Machine-learning estimates, not calculations

hexagonal BaAg5 (11-21)/fcc Cu (110) interface by ML-estimated r2SCAN+rVV10 -> work of separation per unit area 2.17 J/m²
rhombohedral Bi (0001)/tetragonal Sm2O2Te (103) interface by ML-estimated r2SCAN+rVV10 (remark: this method failed a lab check: work of separation) -> work of separation per unit area 0.39 J/m²
Cu(111) on YOF(0001) (rhombohedral oxyfluoride structure) by ML-estimated r2SCAN+rVV10 (remark: this method failed a lab check: a work of adhesion's change between two substrates) -> interface separation energy 0.45 J/m²
cubic TiW (111) [bcc (111)]/face-centered cubic Rh (100) interface by ML-estimated r2SCAN+rVV10 -> work of separation per unit area 5.89 J/m²
cubic PtP2 (100)/cubic BaZrO3 (100) interface by ML-estimated r2SCAN+rVV10 -> work of separation per unit area 1.23 J/m²
hexagonal AuSn (10-10)/tetragonal NbRu (101) interface by ML-estimated r2SCAN+rVV10 -> work of separation per unit area 2.69 J/m²
face-centered cubic Pt (110)/monoclinic GaTe (20-1) interface by ML-estimated r2SCAN+rVV10 (remark: this method failed a lab check: work of separation) -> work of separation per unit area 1.38 J/m²
I-4m2 KGa3(112) on Fm-3m LaP(100) by ML-estimated r2SCAN+rVV10 -> work of separation per unit area 0.96 J/m²
cubic ZnS (110)/columbite-type CaNb2O6 (100) interface by ML-estimated r2SCAN+rVV10 -> work of separation per unit area 0.46 J/m²
Fm-3m Ni(111) on R-3m Pt2Te3(0001) by ML-estimated r2SCAN+rVV10 -> work of separation per unit area 1.84 J/m²
hexagonal VB2 (10-11)/AlB2-type ThNi2 (10-11) interface by ML-estimated r2SCAN+rVV10 -> work of separation per unit area 3.32 J/m²
cubic TmAu (100)/TiO2 (100) (P4_2/mnm) interface by ML-estimated r2SCAN+rVV10 (remark: this method failed a lab check: work of separation) -> work of separation per unit area 2.37 J/m²